Estimated by a model fitted to DFT

Crystal & Functional & Work per unit area to separate the interface into two free surfaces [J m-2] \\
\hline
cubic SrZrO$_3$(100) with a cubic ZnS(110) overlayer & estimated r²SCAN+rVV10 & 0.8 \\
chalcopyrite AgAlTe$_2$(101) with a cubic spinel ZnAl$_2$S$_4$(110) overlayer & estimated r²SCAN+rVV10 & 0.5 \\